Surrogate-model predictions

| Compound | Symmetry | Case | Theory | Remark | Result |
|---|---|---|---|---|---|
| bixbyite In2O3 | Ia-3 | Zr on In's site next to interstitial K | estimated HSE06 | - | complex binding energy ((Zr_In-K_i)•• formed from Zr_In• + K_i•, isolated defects minus complex) -0.3 eV |
| wurtzite AlN | P63mc | Sn_Al–B_Al complex | ML-HSE06 | shallow levels aren't counted | charge-state transition level (-/+) referenced to the VBM 4.27 eV |